Estimated by a model fitted to DFT

crystal; space group; case; theory; remark; result
ZnO; -; Mg substitutional on Zn neighboring the Mn interstitial; ML-estimated HSE; -; binding energy for Mg_{Zn}^0 + Mn_{i}^+4 ⇌ (Mg_{Zn}–Mn_{i})^+4 (> 0 is attractive) -0.09 eV
monoclinic ZrO2; -; Zn substitutional on Zr neighboring the F interstitial; ML-HSE; -; binding energy for neutral defects (> 0 is attractive) 1.35 eV
low quartz (SiO2); -; P substitutional on Si neighboring a Zn substitutional on Si; ML-HSE; shallow levels aren't counted; (−1/0) thermodynamic transition level above the valence band edge 1.91 eV
polar orthorhombic HfO2; Pca2_1, orthorhombic; N substitutional on O neighboring a Sc substitutional on Hf; ML-HSE; shallow levels aren't counted; (−1/0) thermodynamic transition level above the valence band edge 2.19 eV
wurtzite AlN; P63mc; B on Al's site next to O on N's site; estimated HSE; -; binding energy for B_{Al}^0 + O_{N}^+1 ⇌ (B_{Al}–O_{N})^+1 (> 0 is attractive) 0.73 eV
alpha-Al2O3; -; Be substitutional on Al neighboring a Si substitutional on Al; ML-predicted HSE; -; binding energy for Be_{Al}^+1 + Si_{Al}^+1 ⇌ (Be_{Al}–Si_{Al})^+2 (> 0 is attractive) -0.08 eV
C; Fd-3m; H on C's site next to Si on C's site; surrogate HSE; -; binding energy for neutral defects (> 0 is attractive) 3.26 eV
ordered Hf0.5Zr0.5O2; Pc, monoclinic; Be substitutional on Hf neighboring a Si substitutional on Zr, an ordered alloy; ML-estimated HSE; -; binding energy for neutral defects (> 0 is attractive) 1.13 eV
β-Ga2O3; C2/m; S on O's site next to interstitial vanadium (V, which isn't a vacancy); ML-estimated HSE; shallow levels aren't counted; (+5/+7) thermodynamic transition level above the valence band edge 0.57 eV
Si; -; Cu interstitial neighboring the H interstitial; ML-HSE; -; binding energy for n-type limit, EF = Ec (> 0 is attractive) 1.18 eV
4H-SiC; -; Mo substitutional on Si neighboring a P substitutional on Si; ML-estimated HSE; shallow levels aren't counted; (+2/+3) thermodynamic transition level above the valence band edge 0.2 eV
zinc-blende GaAs; F-43m; B on Ga's site next to interstitial Ni; surrogate HSE; shallow levels aren't counted; (0/+1) thermodynamic transition level above the valence band edge 0.2 eV
ZnTe; F-43m; N migration by the interstitial mechanism, zinc-blende, charge +1; estimated r²SCAN; -; migration barrier 0.76 eV
cubic Y2O3; -; Ga substitutional on Y neighboring a vacant O site; ML-HSE; -; binding energy for Ga_{Y}^0 + Va_{O}^+1 ⇌ (Ga_{Y}–Va_{O})^+1 (> 0 is attractive) 0.73 eV
diamond-cubic Ge; Fd-3m; C on Ge's site next to Sb on Ge's site; surrogate HSE; -; binding energy for C_{Ge}^0 + Sb_{Ge}^+1 + 2 e⁻ ⇌ (C_{Ge}–Sb_{Ge})^-1 (> 0 is attractive) 0.13 eV
bixbyite In2O3; -; migration of the Ta_{In}–Va_{In} pair, 1- charge state; ML-r²SCAN; -; migration barrier 3.17 eV
CdTe; -; Mo substitutional on Cd neighboring a Sb substitutional on Cd; ML-HSE; -; binding energy for EF = Ev + Eg/2 (> 0 is attractive) 0.1 eV
zircon-type ZrSiO4; -; interstitial S diffusion, 2+ charge state; ML-predicted HSE; -; migration barrier 1.37 eV
A-La2O3; -; As substitutional on La neighboring a Hf substitutional on La; ML-estimated HSE; -; binding energy for neutral defects (> 0 is attractive) 1.14 eV
GaP; -; W substitutional on Ga neighboring the N interstitial; ML-predicted HSE; shallow levels aren't counted; (−1/0) thermodynamic transition level above the valence band edge 1.95 eV
SiGe; F-43m; vanadium migration by the interstitial mechanism, ordered zinc-blende, charge +2; estimated r²SCAN; -; migration barrier 1.5 eV